Machine-learning estimates, not calculations

ML-r2SCAN+rVV10 predicts that the RuAl(110)/SnO2(110) interface (remark: this method failed a lab check: a work of adhesion's change between two substrates) has a work of separation of 2.3 J/m².